ML estimates for possibly hypothetical materials.

When Be vacancy in ThBeSbN (P4/nmm) is calculated with ML-HSE06 (remark: further charges may be stable), the transition level above valence band (0/-1) is 0.0 eV.
We ran ML-HSE06 on Si on the N site in orthorhombic magnesium tin nitride (MgSnN2) (Pna21, orthorhombic) (remark: further charges may be stable) and found that its transition level above valence band (0/-1) is 2.1 eV.
When Ag on the Si site in monoclinic Cu2HgSiTe2S2 (C2, monoclinic) is calculated with ML-r2SCAN with HSE06 band edges (remark: further charges may be stable), the transition level above valence band (0/-1) is 0.2 eV.
When Mg on V's site in Mg2VN3 (Cmc21) is calculated with ML-r2SCAN with HSE06 band edges (remark: further charges may be stable), the transition level above valence band (0/-1) is 1.7 eV.
When Cl on the S site in tetragonal CuIn2PS2 (I-4m2, tetragonal) is calculated with ML-HSE06 (remark: further charges may be stable), the transition level above valence band (0/-1) is 1.2 eV.
When the Ga self-interstitial in orthorhombic ZnGa2SiO6 (Aem2, orthorhombic) is calculated with ML-r2SCAN with HSE06 band edges (remark: further charges may be stable), the transition level above valence band (0/-1) is 4.6 eV.
When a H interstitial in monoclinic Ti2VIn2Se9 (C2, monoclinic) is calculated with ML-r2SCAN+rVV10 with HSE06 band edges (remark: further charges may be stable), the transition level above valence band (0/-1) is 1.0 eV.
When Se on As's site in GaAs (F-43m) is calculated with ML-HSE06 (remark: further charges may be stable), the transition level above valence band (0/-1) is 1.6 eV.
When Rh on the S site in trigonal B2Se2S (P-3m1, trigonal) is calculated with ML-r2SCAN with HSE06 band edges (remark: further charges may be stable), the transition level above valence band (0/-1) is 1.4 eV.
When Tb on Te's site in BaGeTeO6 (P312) is calculated with ML-HSE06 (remark: further charges may be stable; 4f levels left out), the transition level above valence band (0/-1) is 1.7 eV.
When the Te vacancy in orthorhombic ScSbTe3 (Pnma, orthorhombic) is calculated with ML-DD-RSH-CAM (remark: further charges may be stable), the transition level above valence band (0/-1) is 0.6 eV.
When N on the O site in orthorhombic Sn3SiO5 (Pnma, orthorhombic) is calculated with ML-HSE06 (remark: further charges may be stable), the transition level above valence band (0/-1) is 0.4 eV.
We ran ML-HSE06 on C on N's site in BN (F-43m) (remark: further charges may be stable) and found that its transition level above valence band (0/-1) is 1.0 eV.
We ran ML-r2SCAN with HSE06 band edges on Mg on the Ga site in orthorhombic CuGaSeS (I212121, orthorhombic) (remark: further charges may be stable) and found that its transition level above valence band (0/-1) is 0.0 eV.
When Si on V's site in Sr2Nb3VO12 (C222) is calculated with ML-r2SCAN with HSE06 band edges (remark: further charges may be stable), the transition level above valence band (0/-1) is 1.0 eV.
We ran ML-r2SCAN with HSE06 band edges on Rh on the Al site in rhombohedral GaAl3O6 (R-3, rhombohedral) (remark: further charges may be stable) and found that its transition level above valence band (0/-1) is 5.2 eV.